ML-r2SCAN+rVV10 gives P10H8Br2CdCl2N2 (P21/c) a spacing of the two lowest CBs of 0.00 eV. ML-DFT (r2SCAN) gives Bi2IO4Y (#123) a spacing of the two lowest CBs of 1.91 eV. ML-DFT (r2SCAN) predicts that MgNa2O8P2Sr (#15) has a spacing of the two lowest CBs of 1.25 eV. ML-DFT (r2SCAN) gives CdF6FrKTl (#107) a spacing of the two lowest CBs of 3.68 eV.